crystal & theory & remark & hole barrier [eV] \\
\hline
V2AlC/Si(001) Schottky contact & ML-r2SCAN with HSE06 band edges & this method failed a lab check & 0.70 \\
HfB2/AlGaN2(10-10) Schottky contact & ML-r2SCAN with HSE06 band edges & this method failed a lab check & 2.52 \\
NbSn2 on Ge(001) & ML-r2SCAN with HSE06 band edges & this method failed a lab check & 0.01 \\
CuAl2/InGaAs2(001) Schottky contact & ML-r2SCAN with HSE06 band edges & this method failed a lab check & 0.65 \\
Mo3Ge on ZnO(0001) & ML-r2SCAN with HSE06 band edges & this method failed a lab check & 2.82 \\
TaB/CdSe(0001) Schottky contact & ML-r2SCAN with HSE06 band edges & this method failed a lab check & 1.79 \\
YCu5/BP(001) Schottky contact & ML-r2SCAN with HSE06 band edges & this method failed a lab check & 1.09 \\
YB12/Si(110) Schottky contact, with segregated Hf & ML-r2SCAN with HSE06 band edges & this method failed a lab check & 0.70 \\
Ti3Au/CdZnTe2(110) Schottky contact & ML-r2SCAN with HSE06 band edges & this method failed a lab check & 1.11 \\
YGa6/GaN(000-1) Schottky contact & ML-r2SCAN with HSE06 band edges & this method failed a lab check & 2.49 \\
ZrGe on GaN(0001) & ML-r2SCAN with HSE06 band edges & this method failed a lab check & 2.43 \\
ZrAl3/AlSb(110) Schottky contact & ML-r2SCAN with HSE06 band edges & this method failed a lab check & 0.68 \\
NbC/Ge(111) Schottky contact & ML-r2SCAN with HSE06 band edges & this method failed a lab check & 0.10 \\
HfAl3/c-BN(110) Schottky contact & ML-r2SCAN with HSE06 band edges & this method failed a lab check & 3.02 \\
Nb3Au on AlGaN2(0001) & ML-r2SCAN with HSE06 band edges & this method failed a lab check & 2.99 \\
VIr/In2AsP(001) Schottky contact & ML-r2SCAN with HSE06 band edges & this method failed a lab check & 0.73 \\
Hf2Ni/InGaAs2(001) Schottky contact & ML-r2SCAN with HSE06 band edges & this method failed a lab check & 0.62 \\
YGa2/c-BN(110) Schottky contact & ML-r2SCAN with HSE06 band edges & this method failed a lab check & 3.34 \\
Zr/3C-SiC(110) Schottky contact & ML-r2SCAN with HSE06 band edges & this method failed a lab check & 1.76 \\
CuGa2/BAs(001) Schottky contact & ML-r2SCAN with HSE06 band edges & this method failed a lab check & 0.41 \\
ReSi/3C-SiC(110) Schottky contact & ML-r2SCAN with HSE06 band edges & this method failed a lab check & 1.65 \\
Ti3Cu4 on 6H-SiC(000-1) & ML-r2SCAN with HSE06 band edges & this method failed a lab check & 1.96 \\
RhTe/GaP(001) Schottky contact & ML-r2SCAN with HSE06 band edges & this method failed a lab check & 0.88 \\
Ni2Si/AlGaN2(0001) Schottky contact & ML-r2SCAN with HSE06 band edges & this method failed a lab check & 2.28 \\